Estimated by a model fitted to DFT

ML-predicted r2SCAN+rVV10 run on Ti5Se4(110) on Bi3Se4(0001) finished: separation work = 0.72 J m⁻²
ML-predicted r2SCAN+rVV10 run on MgB2(10-11) on NaScO2(0001) (remark: this method failed a lab check: work of separation) finished: separation work = 0.45 J m⁻²
ML-predicted r2SCAN+rVV10 run on Mo2C(101) on SrMg2N2(0001) (remark: this method failed a lab check: work of separation) finished: separation work = 2.59 J m⁻²
ML-predicted r2SCAN+rVV10 run on ScPd3(110) on LaCrO3(001) (remark: this method failed a lab check: work of separation) finished: separation work = 2.25 J m⁻²
ML-predicted r2SCAN+rVV10 run on Fm-3m Ir(100) on F-43m CdS(100) (remark: this method failed a lab check: work of separation) finished: separation work = 2.77 J m⁻²
ML-predicted r2SCAN+rVV10 run on LaSeF(10-10) on MgGeAs2(001) finished: separation work = 0.79 J m⁻²
ML-predicted r2SCAN+rVV10 run on Nb5Se4(100) on ScNiSb(110) (remark: this method failed a lab check: work of separation) finished: separation work = 1.23 J m⁻²
ML-predicted r2SCAN+rVV10 run on film of Ti(0001) on La2SiO5(100) (remark: this method failed a lab check: a work of adhesion's change between two substrates) finished: ideal work of separation (W_sep) = 1.79 J m⁻²
ML-predicted r2SCAN+rVV10 run on Pd2Si(10-10) on ScSi(111) finished: separation work = 2.89 J m⁻²
ML-predicted r2SCAN+rVV10 run on Cu2GeTe3(101) on Sb2Te(0001) finished: separation work = 0.56 J m⁻²
ML-predicted r2SCAN+rVV10 run on Pnma Ir2Si(010) on F-43m CdSe(110) (remark: this method failed a lab check: work of separation) finished: separation work = 1.3 J m⁻²
ML-predicted r2SCAN+rVV10 run on Pm-3m TmAu(111) on R3m Sb2TeSe2(0001) (remark: this method failed a lab check: work of separation) finished: separation work = 1.84 J m⁻²
ML-predicted r2SCAN+rVV10 run on CoPt(001) on InF3(10-14) (remark: this method failed a lab check: work of separation) finished: separation work = 1.61 J m⁻²
ML-predicted r2SCAN+rVV10 run on Ir(110) on Ge(111) (remark: this method failed a lab check: work of separation) finished: separation work = 3.64 J m⁻²
ML-predicted r2SCAN+rVV10 run on PdF4(110) on WSe2(0001) finished: separation work = 0.54 J m⁻²
ML-predicted r2SCAN+rVV10 run on Nb3Si(100) on HfSiS(001) finished: separation work = 2 J m⁻²
ML-predicted r2SCAN+rVV10 run on SrMoO4(001) on GaP(100) finished: separation work = 0.83 J m⁻²
ML-predicted r2SCAN+rVV10 run on TbAs(100) on Sr2Nb2O7(010) (remark: this method failed a lab check: work of separation) finished: separation work = 0.72 J m⁻²
ML-predicted r2SCAN+rVV10 run on Mo3Ga(100) on VP(10-10) finished: separation work = 3.79 J m⁻²
ML-predicted r2SCAN+rVV10 run on Zr5Te4(100) on Ru5Si3(010) finished: separation work = 2.14 J m⁻²
ML-predicted r2SCAN+rVV10 run on Nb4O5(101) on Ag2BaSnS4(010) (remark: this method failed a lab check: work of separation) finished: separation work = 1.92 J m⁻²
ML-predicted r2SCAN+rVV10 run on Pm-3m FeCo(110) on P4mm PbTiO3(210) (remark: this method failed a lab check: work of separation) finished: separation work = 1.94 J m⁻²
ML-predicted r2SCAN+rVV10 run on Pd20Te7(11-20) on Hf(10-10) finished: separation work = 4.24 J m⁻²
ML-predicted r2SCAN+rVV10 run on TiSi2(010) (Cmcm) on HfPdSn(110) (remark: this method failed a lab check: work of separation) finished: separation work = 2.8 J m⁻²
ML-predicted r2SCAN+rVV10 run on Ni3S2(10-11) on FeB(210) finished: separation work = 2.09 J m⁻²
ML-predicted r2SCAN+rVV10 run on Fm-3m LuS(100) on Cmcm ZrSi(010) finished: separation work = 2.1 J m⁻²
ML-predicted r2SCAN+rVV10 run on film of Al3Sc(111) on N-ended Ta2N(0001) (remark: this method has passed no lab check, and failed one on pairs that react) finished: ideal work of separation (W_sep) = 3.08 J m⁻²
ML-predicted r2SCAN+rVV10 run on Na(111) on RuP2(001) (remark: this method failed a lab check: work of separation) finished: separation work = 1.6 J m⁻²
ML-predicted r2SCAN+rVV10 run on MoP2(010) on W5Si3(100) finished: separation work = 2.14 J m⁻²
ML-predicted r2SCAN+rVV10 run on Co2FeAl(100) on Fe3Si(100) finished: separation work = 5.79 J m⁻²
ML-predicted r2SCAN+rVV10 run on P6/mmm CoSn(20-21) on Fm-3m K2SnCl6(100) (remark: this method failed a lab check: work of separation) finished: separation work = 0.36 J m⁻²
ML-predicted r2SCAN+rVV10 run on TiAl(110) on Cu2CdSnS4(001) (remark: this method failed a lab check: work of separation) finished: separation work = 2 J m⁻²